Estimated by a model fitted to DFT

formula & functional & remark & work of separation [J/m²] \\
\hline
Li(110) on Al-ended Ta2AlC(0001) (211 MAX structure) & ML-r2SCAN+rVV10 & this method has passed no lab check, and failed one on pairs that react & 1.94 \\